{"formula": "Ta0.79W0.21O2.6 glass", "xc": "ML-r2SCAN+rVV10", "remark": "a learned potential made the glass", "ρ [g/cm³]": 6.9}
{"formula": "ZrO2", "sg": "Pca2_1", "case": "Ge_Zr center", "xc": "ML-r2SCAN with HSE06 band edges", "remark": "further charges may be stable", "(+/0) thermodynamic transition level above the valence band edge [eV]": 0.9}
{"formula": "CdTiO4·3H2O", "sg": "P6_3mc", "xc": "ML-r2SCAN and r2SCAN+rVV10", "static dielectric constant κ": 11}
{"formula": "Sr7Ca3La3Ge2Ir2", "sg": "Cmm2", "xc": "ML-PBEsol+SOC", "electrical resistivity at 300 K [μΩ cm]": 109}
{"formula": "Pa2CuHg6Te4Br14", "sg": "C2/m", "xc": "ML-r2SCAN+U", "hole mass [m₀]": 12}
{"formula": "CaLaAlHfO6", "sg": "R3", "case": "H_i center", "xc": "an ML model of the study of a defect (r2SCAN, against HSE06's band edges)", "remark": "further charges may be stable", "mid-gap defect formation energy in the most favourable chemical-potential limit [eV]": 1.6}
{"formula": "HfIrPd(20-21)", "sg": "P-62m", "xc": "ML-r2SCAN", "WF [eV]": 4.4}
{"formula": "K3AlSb2", "sg": "Ibam", "case": "temperature: 300", "xc": "ML-r2SCAN+rVV10", "κL (avg., isotopically pure, 300 K, r2SCAN-BTE) [W/m-K]": 1.0}
{"formula": "ZnGa2Te4", "sg": "I-4", "case": "Vac_Ga (q = 0) center, μ_Ga at the Ga-rich limit", "xc": "ML-r2SCAN+rVV10", "defect formation energy [eV]": 2.7}
{"formula": "trigonal SrMg2As2 (0001) on CrB-type TaB (001)", "xc": "ML-r2SCAN+rVV10", "remark": "this method failed a lab check", "work of interfacial separation [J/m²]": 2.2}
{"formula": "Gd6PtCl10", "sg": "P-1", "xc": "ML-r2SCAN+rVV10 and HSE06", "high-frequency relative permittivity": 5.4}
{"formula": "KZrCu2AsSe6", "sg": "P2_1/c", "xc": "ML-r2SCAN", "hole mass [m₀]": 1.5}